However they are worded, all statements below give machine-learned estimates of the named method's results, not calculations or measurements. Some random noise has been added.

Within estimated DFT-r2SCAN, the energy of segregation (dopant at the optimal interface site minus dopant in the semiconductor) for boron substituting for Ge at the plane of contact between Lu2O3 and Ge(100) (remark: an idealized interface; a learned potential made the glass) comes to -1.9 eV.
Using estimated DFT-r2SCAN, we find that the segregation energy (energy change on moving the dopant from inside the semiconductor to its most stable interface site) for oxygen at an interstitial site at the boundary between Si(110) and a film of Ca (remark: an idealized interface) is about -3.1 eV.
Estimated DFT-r2SCAN | germanium occupying one Si site at the Mo (bcc)/Si(111) interface (remark: an idealized interface) | energy of segregation (dopant at the optimal interface site minus dopant in the semiconductor) | 0.08 eV
For the fluorine-on-S substitution next to phosphorus at a site normally held by S in WS2 monolayer, we find the estimated DFT-HSE06 pair binding energy (neutral charge states, negative if unbound) to be 1.7 eV.
In the case of an interstitial boron atom held at the vacancy-dopant cluster Sb4V in Ge (remark: all defects neutral), the binding energy of the added interstitial from estimated DFT-HSE06 is 3.1 eV.
Note on an extra carbon atom between lattice sites where NiSi2 (fluorite type) meets SiGe(110) (remark: an idealized interface): dopant segregation energy (best interface site relative to the semiconductor interior, negative if the interface is preferred) with estimated DFT-r2SCAN is -1.0 eV.
The segregation energy (energy change on moving the dopant from inside the semiconductor to its most stable interface site) that estimated DFT-r2SCAN assigns to an interstitial lithium atom at the interface between B0.9Hf0.1O1.55 and Si(100) (remark: an idealized interface; a learned potential made the glass) is about -1.3 eV.
System: the interface between Mo(110) and ZrC(110) containing 8.0e14 nitrogen atoms per square centimetre (remark: not checked against measurements); functional: estimated DFT-r2SCAN; relaxed interfacial work of separation: about 3.6 J m⁻².
